Estimates for ideal, clean interfaces

Within ML-r2SCAN+rVV10, P63/mmc Pt2B(0001) on I4/mmm Bi2O2Te(103) (remark: this method failed a lab check: work of separation) is found to have a work of separation per unit area of 1.83 J m⁻².
Within ML-r2SCAN+rVV10, P63/mmc Ti(0001) on Pm-3m VIr3(111) is found to have a work of separation per unit area of 5.8 J m⁻².
trigonal MgBr₂ (0001)/cubic BeS (111)A was studied in ML-r2SCAN+rVV10, where its work of separation per unit area equals 0.22 J m⁻².
hexagonal NiSb (101̄1)/monoclinic Ni₃Sn₄ (001) was studied in ML-r2SCAN+rVV10, where its work of separation per unit area equals 2.92 J m⁻².
hexagonal WC (101̄0)/hexagonal MoC (112̄0) was studied in ML-r2SCAN+rVV10, where its work of separation per unit area equals 4.87 J m⁻².
orthorhombic V₆Si₅ (110)/rhombohedral RbNdS₂ (0001) was studied in ML-r2SCAN+rVV10 (remark: this method failed a lab check: work of separation), where its work of separation per unit area equals 0.4 J m⁻².
Fm-3m Ag(110) on I4/mmm Sr2ZnN2(110) was studied in ML-r2SCAN+rVV10 (remark: this method failed a lab check: work of separation), where its work of separation per unit area equals 1.1 J m⁻².
P6222 TaGe2(10-11) on P4/nmm ZrS(001) was studied in ML-r2SCAN+rVV10, where its work of separation per unit area equals 1.02 J m⁻².
Within ML-r2SCAN+rVV10, trigonal Si₃N₄ (101̄0)/tetragonal CaHCl (001) is found to have a work of separation per unit area of 0.52 J m⁻².
Within ML-r2SCAN+rVV10, fcc Cu (100)/hexagonal Ti₅Si₃ (101̄0) is found to have a work of separation per unit area of 3.84 J m⁻².
F-43m CuI(100) on I-42m Cu2HgSiTe4(001) was studied in ML-r2SCAN+rVV10, where its work of separation per unit area equals 0.79 J m⁻².
Within ML-r2SCAN+rVV10, PbFCl-type BaHCl (001)/cubic Ge (100) is found to have a work of separation per unit area of 0.37 J m⁻².
tetragonal PtS (100)/rhombohedral InSe (0001) was studied in ML-r2SCAN+rVV10, where its work of separation per unit area equals 0.65 J m⁻².
Fm-3m TaC(100) on Fm-3m ScSb(100) was studied in ML-r2SCAN+rVV10, where its work of separation per unit area equals 0.97 J m⁻².
Within ML-r2SCAN+rVV10, CaCu5-type ThIr₅ (112̄1)/α-V₃S (101) is found to have a work of separation per unit area of 4.87 J m⁻².
Within ML-r2SCAN+rVV10, tetragonal Ba₃SiO₅ (112)/zinc-blende AlSb (110) is found to have a work of separation per unit area of 0.76 J m⁻².
tetragonal Zr₂Ni (110)/cubic Sc₃InN (111) was studied in ML-r2SCAN+rVV10, where its work of separation per unit area equals 3.37 J m⁻².
D03 Fe₃Al (111)/cubic InP (111)A was studied in ML-r2SCAN+rVV10 (remark: this method failed a lab check: work of separation), where its work of separation per unit area equals 2.22 J m⁻².
Within ML-r2SCAN+rVV10, orthorhombic ScGe (111)/trigonal SrMg₂As₂ (101̄1) (remark: this method failed a lab check: work of separation) is found to have a work of separation per unit area of 0.9 J m⁻².
Within ML-r2SCAN+rVV10, orthorhombic BaBr₂ (100)/cubic KBr (100) is found to have a work of separation per unit area of 0.24 J m⁻².
Within ML-r2SCAN+rVV10, cubic ZrRh₃ (110)/tetragonal ZnSiAs₂ (110) (remark: this method failed a lab check: work of separation) is found to have a work of separation per unit area of 3.51 J m⁻².
Within ML-r2SCAN+rVV10, α-Cr₂O₃ (011̄2)/palmierite-type Sr₃V₂O₈ (0001) is found to have a work of separation per unit area of 1.19 J m⁻².
hexagonal HfB₂ (101̄1)/hexagonal Tc (101̄1) was studied in ML-r2SCAN+rVV10, where its work of separation per unit area equals 5.23 J m⁻².
Within ML-r2SCAN+rVV10, tetragonal Nb₅Se₄ (100)/trigonal Ni₂In₃ (101̄0) is found to have a work of separation per unit area of 0.94 J m⁻².
α-Ga (100)/fcc Rh (110) was studied in ML-r2SCAN+rVV10, where its work of separation per unit area equals 4.43 J m⁻².
Within ML-r2SCAN+rVV10, monoclinic Nb₆C₅ (111̄)/tetragonal BaTe₂ (101) (remark: this method failed a lab check: work of separation) is found to have a work of separation per unit area of 2.36 J m⁻².
Within ML-r2SCAN+rVV10, CuZn(110) on B-ended HfB2(0001) (aluminium diboride structure) (remark: this method has passed no lab check, and failed one on pairs that react) is found to have an interface separation energy of 3.44 J m⁻².
TaN (101̄1) (P6̄2m)/perovskite KMgH₃ (110) was studied in ML-r2SCAN+rVV10 (remark: this method failed a lab check: work of separation), where its work of separation per unit area equals 1.73 J m⁻².
Within ML-r2SCAN+rVV10, orthorhombic Cu₃Sn (100)/trigonal GeO₂ (101̄0) (remark: this method failed a lab check: work of separation) is found to have a work of separation per unit area of 2.24 J m⁻².
Within ML-r2SCAN+rVV10, the interface between Bi (0001) and Ti-terminated Mn5Si3-type Ti₅Si₃ (101̄1) (remark: this method has passed no lab check, and failed one on pairs that react) is found to have an interface separation energy of 1.65 J m⁻².
Within ML-r2SCAN+rVV10, P63/mmc Ti2AlC(0001) on P63/mcm Sc5Ge3(0001) is found to have a work of separation per unit area of 3.45 J m⁻².
Within ML-r2SCAN+rVV10, orthorhombic PtF₄ (100)/β-TeO₃ (0001) is found to have a work of separation per unit area of 1.11 J m⁻².